# Approximate values from a learned model (not first-principles results)

HfTa5C6 (C2/m) / ML-r²SCAN, from the Fermi surface / mean plasma energy ħω_p 6.92 eV